Surrogate-model predictions

With estimated hybrid DFT (HSE06), we obtain for Ta on Zr's site next to interstitial Na in monoclinic ZrO2 (P21/c) a binding energy of the complex (neutral pair from neutral constituents, positive = bound) of 0.33 eV. With estimated hybrid DFT (HSE06), we obtain for Nb on Hf's site next to interstitial F in monoclinic HfO2 (P21/c) a binding energy of the complex (Nb_Hf^{+} + F_i^{-} -> (Nb_Hf–F_i)^{0}, positive = bound) of 0.35 eV. With surrogate hybrid DFT (HSE06), we obtain for a carbon–copper defect pair (C_i–Cu_i) in Si-I a binding energy of the complex (neutral pair from neutral constituents, positive = bound) of 1.4 eV. Calculations on a fluorine–zinc defect pair (F_O–Zn_i) in wurtzite ZnO with ML-predicted hybrid DFT (HSE06) yield a binding energy of the complex (neutral pair from neutral constituents, positive = bound) of -0.36 eV. With ML-estimated hybrid DFT (HSE06), we obtain for a chlorine–nickel defect pair (Cl_S–Ni_i) in 2H-MoS2 (No. 194) a binding energy of the complex (E_F at the CBM, positive = bound) of 0.1 eV. With ML-estimated hybrid DFT (HSE06), we obtain for an aluminum–chlorine defect pair (Al_C–Cl_C) in C (No. 227) a binding energy of the complex (Al_C^{-} + Cl_C^{-} -> (Al_C–Cl_C)^{2-}, positive = bound) of 1.15 eV. With ML-predicted hybrid DFT (HSE06), we obtain for Zn on Sn's site next to interstitial Co in rutile SnO2 (P42/mnm) a binding energy of the complex (E_F at the VBM, positive = bound) of 1.12 eV. With surrogate hybrid DFT (HSE06), we obtain for a selenium–copper defect pair (Se_O–Cu_i) in rock-salt MgO a binding energy of the complex (Se_O^{0} + Cu_i^{+} -> (Se_O–Cu_i)^{+}, positive = bound) of 0.47 eV. With estimated hybrid DFT (HSE06), we obtain for an arsenic–magnesium defect pair (As_Si–Mg_Si) in 4H-SiC (No. 186) a binding energy of the complex (neutral pair from neutral constituents, positive = bound) of 3 eV. Calculations on Si on Ga's site next to interstitial Li in zinc-blende GaAs (F-43m) with surrogate hybrid DFT (HSE06) yield a binding energy of the complex (Si_Ga^{+} + Li_i^{+} + 2 e⁻ -> (Si_Ga–Li_i)^{0}, positive = bound) of -0.13 eV. With ML-estimated hybrid DFT (HSE06), we obtain for a calcium–magnesium defect pair (Ca_Cu–Mg_Cu) in cuprite (Cu2O) a binding energy of the complex (Ca_Cu^{+} + Mg_Cu^{-} -> (Ca_Cu–Mg_Cu)^{0}, positive = bound) of 0.88 eV. With estimated hybrid DFT (HSE06), we obtain for interstitial F next to interstitial Ni in zinc-blende GaP (F-43m) a binding energy of the complex (F_i^{-} + Ni_i^{+} -> (F_i–Ni_i)^{0}, positive = bound) of 0.72 eV. With surrogate hybrid DFT (HSE06), we obtain for a titanium–vacancy defect pair (Ti_B–V_B) in h-BN a binding energy of the complex (neutral pair from neutral constituents, positive = bound) of 4.37 eV. With ML-predicted hybrid DFT (HSE06), we obtain for an aluminum–silicon defect pair (Al_Ge–Si_Ge) in quartz-type GeO2 a binding energy of the complex (Al_Ge^{0} + Si_Ge^{0} -> (Al_Ge–Si_Ge)^{0}, positive = bound) of 0.17 eV. Calculations on an arsenic–zirconium defect pair (As_Al–Zr_Al) in 2H-AlN with ML-predicted hybrid DFT (HSE06) yield a binding energy of the complex (As_Al^{0} + Zr_Al^{0} -> (As_Al–Zr_Al)^{0}, positive = bound) of 1 eV. Calculations on an iodine–rhenium defect pair (I_As–Re_In) in CuAu-I ordered In0.5Ga0.5As (No. 115) (an ordered alloy) with estimated hybrid DFT (HSE06) yield a binding energy of the complex (I_As^{2+} + Re_In^{0} + e⁻ -> (I_As–Re_In)^{+}, positive = bound) of 0.39 eV. Calculations on a barium–fluorine defect pair (Ba_Ga–F_i) in wurtzite GaN (No. 186) with surrogate hybrid DFT (HSE06) yield a binding energy of the complex (neutral pair from neutral constituents, positive = bound) of 1.59 eV. With ML-estimated hybrid DFT (HSE06), we obtain for a sodium–vacancy defect pair (Na_Ti–V_Ti) in anatase TiO2 (No. 141) a binding energy of the complex (Na_Ti^{3-} + V_Ti^{0} -> (Na_Ti–V_Ti)^{3-}, positive = bound) of 0.57 eV. With ML-hybrid DFT (HSE06), we obtain for a boron–beryllium defect pair (B_Ge–Be_i) in zinc-blende Si0.5Ge0.5 (an ordered alloy) a binding energy of the complex (B_Ge^{-} + Be_i^{0} -> (B_Ge–Be_i)^{-}, positive = bound) of 0.32 eV. With estimated hybrid DFT (HSE06), we obtain for a silver–magnesium defect pair (Ag_Hf–Mg_Hf) in ordered Hf0.5Zr0.5O2 (No. 7) (an ordered alloy) a binding energy of the complex (E_F at midgap, positive = bound) of -0.67 eV. Calculations on a nitrogen–sodium defect pair (N_O–Na_i) in β-Ga2O3 (No. 12) with ML-estimated hybrid DFT (HSE06) yield a binding energy of the complex (N_O^{-} + Na_i^{+} -> (N_O–Na_i)^{0}, positive = bound) of 0.54 eV. Calculations on an indium–copper defect pair (In_Zn–Cu_i) in zinc-blende ZnTe with ML-estimated hybrid DFT (HSE06) yield a binding energy of the complex (neutral pair from neutral constituents, positive = bound) of 1.04 eV. With ML-estimated hybrid DFT (HSE06), we obtain for Hf on Al's site next to Re on Al's site in zinc-blende AlAs (F-43m) a binding energy of the complex (E_F at midgap, positive = bound) of 0.24 eV. With ML-hybrid DFT (HSE06), we obtain for a lanthanum–nitrogen defect pair (La_Ga–N_i) in InGaZnO4 (No. 10) (an ordered alloy) a binding energy of the complex (neutral pair from neutral constituents, positive = bound) of 0.12 eV. With estimated hybrid DFT (HSE06), we obtain for Ca on B's site next to Mo on B's site in cubic BAs (F-43m) a binding energy of the complex (Ca_B^{-} + Mo_B^{+} -> (Ca_B–Mo_B)^{0}, positive = bound) of 0.64 eV. With estimated hybrid DFT (HSE06), we obtain for an yttrium–hydrogen defect pair (Y_Al–H_i) in α-Al2O3 (No. 167) a binding energy of the complex (neutral pair from neutral constituents, positive = bound) of 0.13 eV. Calculations on a cadmium–chlorine defect pair (Cd_W–Cl_i) in 2H-WSe2 (No. 194) with ML-predicted hybrid DFT (HSE06) yield a binding energy of the complex (Cd_W^{-} + Cl_i^{+} -> (Cd_W–Cl_i)^{0}, positive = bound) of 1.05 eV. Calculations on a silver–aluminum defect pair (Ag_W–Al_W) in tungstenite (WS2) (No. 194) with ML-predicted hybrid DFT (HSE06) yield a binding energy of the complex (Ag_W^{0} + Al_W^{-} + h⁺ -> (Ag_W–Al_W)^{0}, positive = bound) of 0.71 eV. Calculations on a sodium–sulfur defect pair (Na_Si–S_O) in low quartz (SiO2) with ML-hybrid DFT (HSE06) yield a binding energy of the complex (Na_Si^{-} + S_O^{0} -> (Na_Si–S_O)^{-}, positive = bound) of 4.19 eV. Calculations on a lithium–oxygen defect pair (Li_Si–O_N) in beta-Si3N4 (No. 176) with ML-predicted hybrid DFT (HSE06) yield a binding energy of the complex (Li_Si^{-} + O_N^{+} -> (Li_Si–O_N)^{0}, positive = bound) of 2.21 eV. Calculations on a silicon–lithium defect pair (Si_S–Li_i) in zinc-blende ZnS with surrogate hybrid DFT (HSE06) yield a binding energy of the complex (E_F at the CBM, positive = bound) of 1.12 eV. Calculations on a tin–nitrogen defect pair (Sn_In–N_i) in bixbyite In2O3 with ML-estimated hybrid DFT (HSE06) yield a binding energy of the complex (neutral pair from neutral constituents, positive = bound) of 0.95 eV.